Formula  Space group  System  Method  Remark  Result
PdBiLa2O6  P21/c, no. 14  -  ML-DFT (r2SCAN)  -  rigidity modulus 39 GPa
Mg2BeSe3  P-1, no. 2  -  ML-r²SCAN+rVV10  -  m_e* 0.3 m_e
glassy S0.88Si0.12  -  -  ML-r²SCAN+D3  a learned potential made the glass  predicted E_g excluding tail states 2.6 eV
NbScO4  Pnc2, no. 30  point defect W_Nb, under the most favorable growth conditions for the defect  ML-r²SCAN with HSE06 band edges  further charges may be stable  formation energy with the Fermi level at midgap -1.3 eV
amorphous B84Ti16 oxide  -  -  ML-r²SCAN+rVV10  a learned potential made the glass  mass density 2.2 g/cc
SiP  Cmc21, no. 36  point defect C_P  ML-r²SCAN+rVV10 with HSE06 band edges  further charges may be stable  (−/0) level relative to the valence band maximum 0.7 eV
Mn  P63/mmc  dilute Ir solute  ML-DFT (r2SCAN)  -  solution energy relative to the elemental solute -1.1 eV
In in Ru at 500 K  -  -  ML-DFT (r2SCAN)  -  ΔG_seg at grain boundaries -0.7 eV
B2S3  Cm, no. 8  -  ML-hybrid DFT (HSE06)  -  high-frequency dielectric constant 4.7
Pt3(P2O7)2  P21/c  -  ML-DFT (r2SCAN)  -  predicted energy band gap 1.3 eV
Ga2SeO6  Pnnm, no. 58  -  ML-hybrid DFT (HSE06)  -  ΔE_f -1.3 eV per atom
Mn2Hf3  P3m1, no. 156  -  ML-DFT (r2SCAN)  -  unscreened plasma frequency 1.8 eV
Pt3Se2  P21/m  -  ML-r²SCAN+rVV10  -  unscreened plasma frequency 3.5 eV
Mn3SmAsHO10  P21/c, no. 14  -  ML-DFT (r2SCAN)  -  effective mass of holes 8 m_e
Nb3ZrC3  I4132, no. 214  point defect Va_C⁰, C-rich  ML-DFT (r2SCAN)  -  E_form 2.0 eV
MgTi8FeCo4Ir4  P1  -  ML-DFT (r2SCAN)  -  predicted energy band gap 0.0 eV